Output of a DFT surrogate for materials that may not exist.

Crystal	Symmetry	Method	Vibrational free energy at 298 K [meV atom⁻¹]
TaNaBa3O6	R-3c	ML-r²SCAN	7